Properties predicted by machine learning

ML-r2SCAN gives Ru3Mg on amorphous SiO2 (remark: a learned potential made the glass) a unrelaxed work of separation of 1.44 J/m².
ML-r2SCAN gives Zr3Mo on amorphous Al2O3 (remark: a learned potential made the glass) a unrelaxed work of separation of 3.52 J/m².